# Approximate values from a learned model for materials that may not exist (not simulated directly)

When rhombohedral intermetallic MoCr₃Pd₁₂ (R3m, No. 160) is calculated with ML-DFT-r2SCAN, the bulk modulus B is 175 GPa. We ran ML-r²SCAN with HSE06 band edges on the TaC/AlN(101̄0) interface (remark: this method failed a lab check) and found that its Schottky barrier to the conduction band is 2.56 eV. We ran ML-r²SCAN with HSE06 band edges on a Se_P center in monoclinic SrP₃ (strontium phosphide) (C2/m, No. 12) (at the allowed chemical potentials that minimize its formation energy) (remark: further charges may be stable) and found that its formation energy with the Fermi level at midgap is 1.73 eV. When Fe on Mg's site in MgGeO3 (Cmcm) is calculated with ML-DD-RSH-CAM (remark: further charges may be stable), the acceptor ionization energy (0/-) is 6.16 eV. We ran ML-DFT-r2SCAN on Ba solute in Cu at 650 K and found that its free energy of solute segregation to grain boundaries is -2.30 eV. When amorphous (TiO₂)₀.₈₈₃(Sc₂O₃)₀.₁₁₇ is calculated with ML-r²SCAN+rVV10 (remark: a learned potential made the glass), the formation energy E_f is -3.41 eV per atom. When the RuO₂(110)/monolayer PtS₂ junction is calculated with ML-r²SCAN+rVV10, the work of separation without relaxation is 0.42 J m-2. When V solute in hcp Co at 550 K is calculated with ML-DFT-r2SCAN, the free energy of solute segregation to grain boundaries is -0.16 eV. We ran ML-HSE06 + SOC on the junction between Al₀.₂₅Ga₀.₇₅As₀.₁₂₅Sb₀.₈₇₅ and AlAs, (001) orientation, at the in-plane lattice constant of GaSb (remark: this method failed a lab check) and found that its valence-band edge of the first layer above that of the second layer is 0.69 eV. We ran ML-DFT-r2SCAN on Au solute in Ru at 550 K and found that its free energy of solute segregation to grain boundaries is -0.71 eV. We ran an ML model of a dielectric-dependent hybrid + SOC on the junction between BaHfₓTi₁₋ₓO₃ (x = 0.5) and PbTiO₃, (001) orientation, at the in-plane lattice constant of BaTiO₃ (remark: this method failed a lab check) and found that its valence-band edge of the first layer above that of the second layer is -1.23 eV. When a-Mg₀.₆Ti₀.₄O₁.₄ deposited on GaN is calculated with ML-r²SCAN with hybrid band edges (remark: a learned potential made the glass; this method failed a lab check), the conduction-band edge of the insulator above that of the semiconductor is 1.11 eV. We ran ML-DFT-r2SCAN on crystalline Hf₃TaN₄ on an a-HfO₂ substrate (remark: a learned potential made the glass; this method failed a lab check) and found that its effective work function is 4.36 eV. When the Al(110)/monolayer MoSSe (S side down) junction is calculated with ML-r²SCAN+rVV10, the work of separation without relaxation is 0.75 J m-2. We ran ML-DFT-r2SCAN on monoclinic Ba₁₃Mn₆In₁₂O₄₃ (barium manganese indium oxide) (P2₁/c, No. 14) and found that its r2SCAN-BTE orientationally averaged lattice thermal conductivity at 300 K in the isotopically pure limit is 2.02 W m⁻¹ K⁻¹. When an orthorhombic Ca₂Sn(100)/low-BaSi₂O₅(100) junction is calculated with ML-r²SCAN+rVV10 (remark: this method failed a lab check), the work of separation W_sep is 0.94 J m-2.